Learned estimates of DFT results for real and hypothetical materials (not first-principles results).

When tetragonal PtSbI in P4$_2$/mmc is calculated with ML-DFT-HSE06, the predicted VBM–CBM gap is 0.04 eV.